Approximate values from a learned model for possibly hypothetical materials (not calculations).

the junction between PbZr0.25Ti0.75O3 and SrSn0.75Ti0.25O3 grown on PbZr0.25Ti0.75O3(001) was studied in an ML model of a dielectric-dependent hybrid+SOC (remark: this method failed a lab check), where its valence band offset E_v(PbZr0.25Ti0.75O3) − E_v(SrSn0.75Ti0.25O3) equals 1.47 eV.

the junction between Ba0.5Sr0.5ZrO3 and KTaO3 grown on KTaO3(001) was studied in an ML model of a dielectric-dependent hybrid+SOC (remark: this method failed a lab check), where its valence band offset E_v(Ba0.5Sr0.5ZrO3) − E_v(KTaO3) equals -0.15 eV.

Within ML-r2SCAN with HSE06's shift, amorphous Al59Sc24N17 oxide (remark: a learned potential made the glass; this method failed a lab check) is found to have a predicted Tauc bandgap E_g of 4.84 eV.

Within ML-r2SCAN+rVV10, melt-quenched amorphous La2O3-ZrO2-Al2O3 (46.2 mol% ZrO2 and 6.2 mol% Al2O3, balance La2O3) (remark: a learned potential made the glass) is found to have a formation energy per atom (E_form) of -3.68 eV atom⁻¹.

Ba migration by the vacancy mechanism in BaSO4 (P21/c) (charge: 2, path: the easiest) was studied in ML-r2SCAN on a learned potential's paths, where its migration energy barrier equals 1.75 eV.

Hf5Si3 on Si(110), with segregated Al was studied in ML-r2SCAN with HSE06 band edges (remark: this method failed a lab check), where its Φ_Bn equals 0.41 eV.

BiTe (bismuth monotelluride) (Pm-3m) was studied in ML-r2SCAN+rVV10, where its predicted band gap E_g equals 0.00 eV.

The (0001) surface of BeNiHfS4 (R-3m) was studied in ML-RPBE, where its adsorption energy of atomic hydrogen at the GGA-RPBE level equals 0.30 eV.

The (001) facet of Ta-Re-In compound Ta3Re2In (P4/mmm) was studied in ML-r²SCAN, where its energy of adsorption of NH2 (r²SCAN meta-GGA) equals -1.24 eV.

Within ML-r2SCAN+rVV10 with HSE06 band edges, the CaI2(0001) (P-3m1)/GeO2(100) (P4_2/mnm) heterointerface is found to have a valence band offset E_v(CaI2) − E_v(GeO2) of 2.71 eV.

BAs(110) covered by La3Sn7 was studied in ML-r²SCAN, where its γ_int equals 0.38 J/m².

Within ML-r2SCAN+rVV10, Y19Sc9TiSb29 (yttrium scandium titanium antimonide) (P1) is found to have a plasma frequency ω_p of 1.36 eV.